Estimated by a model fitted to DFT

- cubic SrHg(100)/cubic ScSb(100): ML-r²SCAN+rVV10 work of separation 1.23 J/m²
- cubic HfO2(111)/orthorhombic CuSbS2(001): ML-r²SCAN+rVV10 work of separation 0.52 J/m²
- trigonal Ta2C(0001)/4H SiC(0001)A: ML-r²SCAN+rVV10 (remark: this method failed a lab check: work of separation) work of separation 5.39 J/m²
- face-centered cubic Ac(100)/orthorhombic CaZrO3(001): ML-r²SCAN+rVV10 (remark: this method failed a lab check: work of separation) work of separation 1.25 J/m²
- B1 LiF(100)/orthorhombic PbO(100): ML-r²SCAN+rVV10 work of separation 0.29 J/m²
- orthorhombic ZrPtGe(001)/tetragonal W2B(001): ML-r²SCAN+rVV10 work of separation 4.38 J/m²
- body-centered cubic V(110)/hexagonal NiAs(10-11): ML-r²SCAN+rVV10 work of separation 4.1 J/m²
- rhombohedral Sb(0001)/cubic Laves phase YPt2(110): ML-r²SCAN+rVV10 work of separation 1.76 J/m²